# Approximate values from a learned model for real and hypothetical materials (not first-principles results)

Crystal	Symmetry	Case	Method	Remark	Result
Cu7O4(TiO4)2(MoO4)2	P-1	-	ML-r2SCAN	-	ħω_p 0.42 eV
a-Ca0.7Al0.3O1.15/GaN heterojunction	-	-	ML-r2SCAN with hybrid band edges	a learned potential made the glass; this method failed a lab check	conduction band offset (barrier for electrons) 1.54 eV
half-Heusler ZrRhSb	-	germanium at the antimony position (GeSb)	ML-HSE06	further charges may be stable	transition level ε(0/-1) measured from the VBM 0.01 eV
NiPdGe	P-62m	-	ML-r2SCAN	-	bulk resistivity at room temperature 16.6 uOhm cm
tetragonal Ag5Zn4	I4/mmm	-	ML-r2SCAN	-	G 25.2 GPa
rhombohedral Sr2AgN	R-3m	strontium self-interstitial (Sr_i), at the allowed chemical potentials that minimize its formation energy	ML-r2SCAN with HSE06 band edges	further charges may be stable	defect formation energy at mid-gap 2.40 eV
orthorhombic Ta5AlGe2C3	F222	-	ML-r2SCAN	-	G 113 GPa
SiBaYOxNy glass (Si:Ba:Y = 49:42:9, O:N = 50:50)	-	-	ML-r2SCAN with HSE06's shift	a learned potential made the glass; this method failed a lab check	estimated optical band gap (Tauc) 3.53 eV
monoclinic ordered InGa1.5Al0.5Ir	Cm	-	ML-r2SCAN	-	estimated E_gap 0.00 eV
Ni3B on InP(110)	-	-	ML-r2SCAN	-	specific interface energy γi 0.78 J m⁻²
rhombohedral As2Hf5B3	R-3m	(01-12) facet	ML-RPBE	-	E_ads(N) from RPBE -1.55 eV
orthorhombic Tl4BiAs3	Amm2	-	ML-r2SCAN+rVV10	-	G 12.3 GPa